formula, symmetry, system, theory, result
Fe4CoAl(215), No. 123, -, ML-RPBE, adsorption energy of N by RPBE -0.84 eV
TlSmMo2O8(101), No. 126, -, ML-RPBE, adsorption energy of O by RPBE 3.14 eV
YIn7Ga2Pd3, Immm, (123) surface, ML-DFT (r2SCAN), adsorption energy of H by r2SCAN -0.11 eV
Ti5H4N(001), No. 63, -, "ML-BEEF-vdW, on RPBE's structures", adsorption energy of H by BEEF-vdW -0.85 eV
AgSe(211), No. 61, -, ML-RPBE, adsorption energy of H by RPBE 0.40 eV
ScMg2Pt(310), No. 216, -, ML-RPBE, adsorption energy of H by RPBE -0.55 eV
Ca2Ga2Ge(20-1), No. 12, -, ML-RPBE, adsorption energy of H by RPBE -0.03 eV
TiMo2C3(20-21), No. 187, -, an ML model of the study of adsorption in HSE06+D4 (starting from r²SCAN's structures), adsorption energy of O by HSE06+D4 -1.72 eV
VFeCoGa(110), No. 216, -, ML-RPBE, adsorption energy of OH by RPBE -0.86 eV
Hf2N, I41/amd, (001) surface, ML-RPBE, adsorption energy of H by RPBE -0.63 eV
La2CoGa(10-1), No. 11, -, an ML model of the study of adsorption in HSE06 (starting from r²SCAN's structures), adsorption energy of S by HSE06 -3.21 eV
Ba10Cu5O17, P-1, (001) surface, ML-RPBE, adsorption energy of H by RPBE -1.63 eV